Surrogate-model predictions

[ML-estimated r²SCAN+rVV10] Pbcn MgNb₂O₆ (100)/Pna2₁ CdP₂ (110) stack: separation work = 1.19 J/m2